Surrogate-model predictions

monoclinic HfO2, complex of Ba on the Hf site and substitutional Hf on the O sublattice by ML-HSE06 (remark: shallow levels aren't counted) → position of the +2/0 level above the VBM 3.68 eV
monoclinic ZrO2, Al at a site normally held by Zr next to substitutional Li on the Zr site by ML-HSE06 (remark: shallow levels aren't counted) → transition level above valence band (-2/-4) 2.18 eV
zinc-blende InP, nearest-neighbour configuration of the As-on-In substitution and the P-on-In substitution by ML-estimated HSE06 (remark: shallow levels aren't counted) → E(+2/+1) − E_VBM 0.94 eV
wurtzite GaN, Sb substituting for Ga in the first coordination shell of substitutional S on the N site by ML-HSE06 (remark: shallow levels aren't counted) → location of ε(+3/+2) above the valence band edge 2.76 eV
4H-SiC [P63mc], Sc replacing a Si atom paired with an extra, interstitial Li atom by surrogate HSE06 (remark: shallow levels aren't counted) → +1/0 ionization level above the VBM 0.12 eV
wurtzite ZnO [P63mc], substitutional As on the O site with the Be_Zn substitutional defect as its nearest neighbour by estimated HSE06 (remark: shallow levels aren't counted) → transition level above valence band (+5/+4) 0.12 eV
rutile GeO2 [P42/mnm], La_Ge-Si_Ge complex by ML-predicted HSE06 (remark: shallow levels aren't counted) → +2/+1 level, VBM-referenced 0.04 eV
HfZrO4 [Pc], nearest-neighbour pair of substitutional Zn on the Hf site and a single Y atom replacing Hf, an ordered alloy by surrogate HSE06 (remark: shallow levels aren't counted) → transition level above valence band (-1/-3) 1.5 eV
InGaZnO4 [P2/m], complex of substitutional W on the Ga sublattice and a Cr atom at an interstitial site, an ordered alloy by estimated HSE06 (remark: shallow levels aren't counted) → +5/+3 level relative to the VBM 1.3 eV
zinc-blende ZnSe, nearest-neighbor pair of interstitial O and a Se vacancy by ML-HSE06 (remark: shallow levels aren't counted) → E(+2/0) − E_VBM 1.22 eV
germanium, Au-on-Ge substitution directly beside the Mn_i defect by ML-HSE06 (remark: shallow levels aren't counted) → +1/0 level, VBM-referenced 0.15 eV
zinc-blende GaAs [F-43m], nearest-neighbor pair of an extra, interstitial O atom and a F atom occupying an As site by ML-predicted HSE06 (remark: shallow levels aren't counted) → +2/0 level, VBM-referenced 0.64 eV